crystal; symmetry; case; theory; remark; result
Zr4Zn3GaRe3W (001) surface; I4/mmm, #139; -; ML-r2SCAN+rVV10; -; work function φ 3.95 eV
a-SiO2/(Ca,Sm)O_x/a-HfO2 (Ca:Sm = 50:50 in the interlayer); -; -; ML-r2SCAN; "a learned potential made the glass; this method failed a lab check; the HfO2 is largely crystalline"; threshold-voltage change (ΔV_TH) -0.722 V
Y2InGaP4 (yttrium indium gallium phosphide); P4/nmm, #129; -; ML-HSE06; -; predicted energy gap 0.00 eV
intermetallic Sr2MgCu2Zn; Ibam, #72; -; ML-r2SCAN; -; enthalpy of formation -0.07 eV per atom
BaCa6Pr2In21P9; I-4m2, #119; neutral missing Ba atom (V_Ba), in the barium-rich limit; ML-r2SCAN; -; E_f 3.29 eV
MgW2B6; R-3m; (01-12) surface; ML-r2SCAN; -; work function φ 4.46 eV
SmLa2Zn3; P6/mmm; (11-21) surface; ML-r2SCAN; -; surface formation energy 0.94 J/m^2
amorphous Si33Ge18Te49; -; -; ML-HSE06; a learned potential made the glass; predicted E_g excluding tail states 1.55 eV
MgBeScPN4 (010) surface; Pc, #7; -; ML-r2SCAN; -; valence band maximum below the vacuum level 4.47 eV
KPa3P4 (potassium protactinium phosphide); R-3m, #166; -; ML-r2SCAN; -; incompressibility 70 GPa
Mg0.6875Hg0.3125Te/Hg0.375Cd0.625Se0.5625Te0.4375, strained to MgTe (001); -; -; ML-HSE06 + SOC; this method failed a lab check; barrier height for holes going from the first layer to the second layer -0.21 eV
CdPt in contact with a-ZrO2; -; -; ML-r2SCAN; a learned potential made the glass; unrelaxed work of separation 1.10 J/m^2
Cs7Hf7TlMoO20; C2, #5; -; ML-HSE06; -; predicted energy gap 2.05 eV
tin/zinc oxide (10-10) interface; -; -; ML-r2SCAN with HSE06 band edges; this method failed a lab check; n-type Schottky barrier height -0.10 eV
Sr2YInS5; Cmc21; Sr migration by the interstitial mechanism, charge: 2, path: the easiest; ML-HSE06 on a learned potential's paths; -; migration barrier 0.90 eV
film of zirconium (0001) on germanium dioxide (0001) (quartz type); -; -; ML-r2SCAN+rVV10; this method failed a lab check; work of separation W_sep 4.36 J/m^2